Surrogate-model predictions for real and hypothetical materials (not calculations):

Q: What does ML-r2SCAN+rVV10 give for pyrochlore-type La2Zr2O7(110) grown on tetragonal TeO2(100) (remark: this method failed a lab check)?
A: The work of separation is 0.9 J/m2.

Q: What does ML-r2SCAN+rVV10 give for face-centered cubic Pt(111) grown on monoclinic Zn2V2O7(021) (remark: this method failed a lab check)?
A: The work of separation is 1.0 J/m2.

Task: estimate the ML-r2SCAN+rVV10 result for hexagonal Zr5Si3(0001) grown on orthorhombic ScAlN2(110) [wurtzite (10-10)] (remark: this method failed a lab check).
Answer: work of separation 2.5 J/m2

Q: What does ML-r2SCAN+rVV10 give for face-centered cubic Rh(100) grown on hexagonal ZnO(0001)A (remark: this method failed a lab check)?
A: The work of separation is 2.4 J/m2.

Task: estimate the ML-r2SCAN+rVV10 result for Pnma Ir3Si4(100) on Pnma LaRhO3(001), fit 3 (remark: this method failed a lab check).
Answer: work of separation 3.5 J/m2

Q: What does ML-r2SCAN+rVV10 give for trigonal Sb2Te(0001) grown on orthorhombic MgSiN2(120) (remark: this method failed a lab check)?
A: The work of separation is 0.7 J/m2.

Task: estimate the ML-r2SCAN+rVV10 result for tetragonal V8N(100) grown on cubic HfN(100) (remark: this method failed a lab check).
Answer: work of separation 3.7 J/m2

Q: What does ML-r2SCAN+rVV10 give for tetragonal XeF2(101) grown on cubic GaAs(100), lattice match 2 (remark: this method failed a lab check)?
A: The work of separation is 1.9 J/m2.

Q: What does ML-r2SCAN+rVV10 give for cubic TmMg(110) grown on CaF2-type NiSi2(110) (remark: this method failed a lab check)?
A: The work of separation is 3.0 J/m2.

Q: What does ML-r2SCAN+rVV10 give for cubic Fe(110) grown on rhombohedral CsICl2(11-20) (remark: this method failed a lab check)?
A: The work of separation is 1.8 J/m2.

Q: What does ML-r2SCAN+rVV10 give for Fm-3m Co2FeAl(111) on P6/mmm CoSn(20-21) (remark: this method failed a lab check)?
A: The work of separation is 3.8 J/m2.

Q: What does ML-r2SCAN+rVV10 give for tetragonal Rb2HgO2(001) grown on cubic Pd13Te3(111) (remark: this method failed a lab check)?
A: The work of separation is 1.0 J/m2.

Q: What does ML-r2SCAN+rVV10 give for face-centered cubic Al(111) grown on sillenite-type Bi12GeO20(100) (remark: this method failed a lab check)?
A: The work of separation is 1.7 J/m2.

Task: estimate the ML-r2SCAN+rVV10 result for orthorhombic BaCl2(001) grown on cubic InP(111)B (remark: this method failed a lab check).
Answer: work of separation 0.5 J/m2

Q: What does ML-r2SCAN+rVV10 give for orthorhombic CaTiO3(001) grown on cubic LaAlO3(110), lattice match 2 (remark: this method failed a lab check)?
A: The work of separation is 3.2 J/m2.

Task: estimate the ML-r2SCAN+rVV10 result for Fd-3m MgIn2S4(100) on I-42d MgSiAs2(001) (remark: this method failed a lab check).
Answer: work of separation 1.7 J/m2

Task: estimate the ML-r2SCAN+rVV10 result for tetragonal BiOCl(001) grown on hexagonal CdS(11-20) (remark: this method failed a lab check).
Answer: work of separation 0.3 J/m2

Q: What does ML-r2SCAN+rVV10 give for NaCl-type LiI(111) grown on cubic Cu3Au(110) (remark: this method failed a lab check)?
A: The work of separation is 0.9 J/m2.

Q: What does ML-r2SCAN+rVV10 give for F-43m SiC(110) on P63/mmc BaAgP(10-10) (remark: this method failed a lab check)?
A: The work of separation is 1.3 J/m2.

Q: What does ML-r2SCAN+rVV10 give for trigonal SrMg2N2(0001) grown on tetragonal BaAl2Te4(100) (remark: this method failed a lab check)?
A: The work of separation is 0.3 J/m2.

Task: estimate the ML-r2SCAN+rVV10 result for cubic Si(100) grown on orthorhombic AlInN2(100) [wurtzite (11-20)] (remark: this method failed a lab check).
Answer: work of separation 2.6 J/m2

Task: estimate the ML-r2SCAN+rVV10 result for face-centered cubic Pd(100) grown on TiO2(110) (P42/mnm), lattice match 2 (remark: this method failed a lab check).
Answer: work of separation 1.1 J/m2

Q: What does ML-r2SCAN+rVV10 give for cubic ZnTe(100) grown on cubic NbRuSb(110) (remark: this method failed a lab check)?
A: The work of separation is 1.5 J/m2.

Task: estimate the ML-r2SCAN+rVV10 result for hexagonal MoP(10-11) grown on cubic GaAs(100) (remark: this method failed a lab check).
Answer: work of separation 2.4 J/m2